Machine-learning estimates, not calculations

Formula & Functional & Work of separation [J/m²] \\
\hline
TiO2(101) [I41/amd]/orthorhombic MgGeN2(010) junction & ML-predicted r2SCAN+rVV10 & 1.2 \\